Output of a DFT surrogate for materials that may not exist (not first-principles results):

Calculations on Cs3PaS8 in I-42m with ML-r2SCAN+rVV10 yield an ab-plane effective electron mass of 13.9 m_0.
Calculations on Ca$_{2}$OCl$_{2}$ in R$\bar{3}$m, #166 with ML-r2SCAN+rVV10 yield an ab-plane effective electron mass of 0.68 m_0.
Calculations on Al$_{2}$SiS in I$\bar{4}$2d, #122 with ML-r2SCAN+rVV10 yield an ab-plane effective electron mass of 0.40 m_0.
Calculations on Ac2SrO4 in I4/mmm with ML-DFT (r2SCAN) yield an ab-plane effective electron mass of 0.42 m_0.